Estimates from a network trained on simulations for materials that may not exist (not simulated directly).

[ML-HSE06 + spin-orbit coupling] Al0.125Ga0.875As/Hg0.1875Cd0.25Mg0.5625S0.4375Se0.1875Te0.375 on AlP(001) (remark: this method failed a lab check): VBM of the first layer relative to the second layer = 0.4 eV
[ML-HSE06 + spin-orbit coupling] GaAs/Al0.375Ga0.625As0.5625Sb0.4375 on GaAs(110) (remark: this method failed a lab check): VBM of the first layer relative to the second layer = -0.5 eV
[ML-HSE06 + spin-orbit coupling] In0.1875Al0.8125As/Si0.875Ge0.0625Sn0.0625 on Ge(110) (remark: this method failed a lab check): VBM of the first layer relative to the second layer = -0.4 eV
[ML-HSE06 + spin-orbit coupling] Al0.4375Ga0.5625As0.9375Sb0.0625/InxGa1−xP (x = 0.75) heterostructure on In0.25Ga0.75As(001) (remark: this method failed a lab check): VBM of the first layer relative to the second layer = 0.3 eV
[ML-HSE06 + spin-orbit coupling] HgxMg1−xSe (x = 0.3125)/Si1−xGex (x = 0.96875) heterostructure on GaAs(001) (remark: this method failed a lab check): VBM of the first layer relative to the second layer = -1.4 eV
[ML-HSE06 + spin-orbit coupling] ZnxMg1−xSe (x = 0.5625)/AlAs1−xPx (x = 0.8125) heterostructure on Hg0.5625Zn0.4375S0.5Se0.5(110) (remark: this method failed a lab check): VBM of the first layer relative to the second layer = -0.7 eV
[ML-HSE06 + spin-orbit coupling] In0.625Al0.1875Ga0.1875As/AlAs1−xSbx (x = 0.5) heterostructure on AlSb(001) (remark: this method failed a lab check): VBM of the first layer relative to the second layer = 0.0 eV
[ML-HSE06 + spin-orbit coupling] InxGa1−xAs (x = 0.0625)/AlxGa1−xAs (x = 0.875) heterostructure on GaAs(110) (remark: this method failed a lab check): VBM of the first layer relative to the second layer = 0.5 eV